Properties predicted by machine learning for real and hypothetical materials.

| compound | symmetry | case | theory | remark | defect formation energy of the -1 charge state for EF at the valence band edge [eV] |
|---|---|---|---|---|---|
| Be1 Cd3 Se4 | P4̄3m | cobalt replacing cadmium, optimal growth conditions for forming the defect | ML-r2SCAN+rVV10 with HSE06 band edges | further charges may be stable | 2.4 |
| ordered Mg₀.₇₅Zn₀.₂₅Te | P4̄3m | zinc monovacancy, optimal growth conditions for forming the defect | ML-r2SCAN+rVV10 with HSE06 band edges | further charges may be stable | 2.8 |
| ordered Mg₀.₂₅Hg₀.₂₅Zn₀.₅Se | I4̄2m | arsenic replacing selenium, optimal growth conditions for forming the defect | ML-r2SCAN+rVV10 with HSE06 band edges | further charges may be stable | 2.2 |
| ordered Hg₀.₅Cd₀.₅O | R3m | lithium replacing mercury, optimal growth conditions for forming the defect | ML-r2SCAN+rVV10 with HSE06 band edges | further charges may be stable | 2.3 |
| Cr1 Mn2 Te3 | Ibam | antisite tellurium on the manganese sublattice, optimal growth conditions for forming the defect | ML-r2SCAN+rVV10 with HSE06 band edges | further charges may be stable | 2.3 |
| At2 Mo1 Sn1 Te2 Y2 | P1 | iodine replacing tin, optimal growth conditions for forming the defect | ML-r2SCAN+rVV10 with HSE06 band edges | further charges may be stable | 2.5 |
| K2AsP | P212121 | Cu on P's site, in the growth that favours it most | ML-r2SCAN with HSE06 band edges | further charges may be stable | 2.1 |
| Cd1 Ga4 P4 S1 | R3m | samarium replacing gallium, optimal growth conditions for forming the defect | ML-r2SCAN with HSE06 band edges | further charges may be stable | 4.8 |